These calculated values have been blurred a little, so none is exact.

Approximate r2SCAN | a substitutional Sn impurity (Al or Ga site) at the AlN/GaN(0001) interface (areal density 2.85 × 10¹⁴ cm⁻²) | segregation energy (from the interior of AlN) | about -0.28 eV
The segregation energy (from the interior of Si0.5Ge0.5) for Pb_Ge or Pb_Si at the Si0.5Ge0.5/Ge(001) heterointerface (areal density 0.78 × 10¹⁴ cm⁻²) (remark: the alloy is an ordered stand-in), according to approximate r2SCAN, is about -0.1 eV.
As for Cu as an interstitial at the interface of GaP on Si(001) (1.69×10¹⁴ per cm²), the segregation energy (from the interior of GaP) with approximate HSE06 comes out at about -0.7 eV.
Checked the approximate HSE06 segregation energy (from the interior of Si) for the Cl interstitial at the interface between Si0.75Ge0.25 and the Si(110) substrate (areal density 1.19 × 10¹⁴ cm⁻²) (remark: the alloy is an ordered stand-in) and got -0.12 eV.
The approximate r2SCAN result for the segregation energy (from the interior of Si0.75Ge0.25) of As replacing Ge or Si at the interface between Si0.75Ge0.25 and the Si(110) substrate (areal density 0.6 × 10¹⁴ cm⁻²) (remark: the alloy is an ordered stand-in) is about -0.01 eV.
Modelling Be replacing Ge or Si at the interface between Si0.5Ge0.5 and the Si(110) substrate (areal density 0.6 × 10¹⁴ cm⁻²) (remark: the alloy is an ordered stand-in) with approximate r2SCAN, one finds that the segregation energy (from the interior of Si) is about -0.70 eV.
In approximate HSE06, the segregation energy (from the interior of Si) associated with Ge on (111) Si with Zn substitution for either Ge or Si at the interface (areal density 1.95 × 10¹⁴ cm⁻²) is -0.9 eV.
The approximate r2SCAN data give the segregation energy (from the interior of Ge) for Ge on (110) Si with Sb substitution for either Ge or Si at the interface (areal density 1.59 × 10¹⁴ cm⁻²) as 0.04 eV.
The approximate HSE06 result for the segregation energy (from the interior of GaN) of Zn in place of Al or Ga at the interface of Al0.25Ga0.75N on GaN(0001) (2.85×10¹⁴ per cm²) is 0.02 eV.
Approximate HSE06 | Ge on (110) Si with In substitution for either Ge or Si at the interface (areal density 1.59 × 10¹⁴ cm⁻²) | segregation energy (from the interior of Ge) | 0.07 eV
Using approximate HSE06, we find that the segregation energy (from the interior of Ge) for Bi in place of Ge or Si at the interface of Ge on Si(110) (1.59×10¹⁴ per cm²) is 0.04 eV.
With exchange and correlation described by approximate r2SCAN, the segregation energy (from the interior of Si) for Bi replacing Ge or Si at the interface between Si0.75Ge0.25 and the Si(110) substrate (areal density 1.19 × 10¹⁴ cm⁻²) (remark: the alloy is an ordered stand-in) is about 0.08 eV.
At the approximate r2SCAN level, the segregation energy (from the interior of Si) for F as an interstitial at the interface of Si0.5Ge0.5 on Si(111) (1.95×10¹⁴ per cm²) (remark: the alloy is an ordered stand-in) is about -0.02 eV.
With approximate r2SCAN, the segregation energy (from the interior of In0.25Ga0.75N) for a substitutional Sc impurity (Ga or In site) at the In0.25Ga0.75N/GaN(0001) interface (areal density 0.95 × 10¹⁴ cm⁻²) (remark: a nearly equal site gives another shift) is -0.09 eV.
The entry for N in place of As or P at the interface of In0.5Ga0.5As on InP(001) (1.43×10¹⁴ per cm²) records the approximate HSE06 segregation energy (from the interior of InP) as 0.02 eV.
Question: For a substitutional Te impurity (As or P site) at the In0.5Ga0.5As/InP(001) interface (areal density 0.72 × 10¹⁴ cm⁻²), what is the segregation energy (from the interior of In0.5Ga0.5As) in approximate r2SCAN? Answer: about 0.05 eV.
[approximate r2SCAN] The segregation energy (from the interior of Si0.75Ge0.25) for Ga in place of Ge or Si at the interface of Si on Si0.75Ge0.25(001) (1.66×10¹⁴ per cm²) (remark: the alloy is an ordered stand-in) is about 0.03 eV.
The approximate HSE06 prediction for the segregation energy (from the interior of Ge) of beryllium occupying the germanium site at the interface of GaAs grown on (001)-oriented germanium (areal density 1.55 × 10¹⁴ cm⁻²) is -0.6 eV.
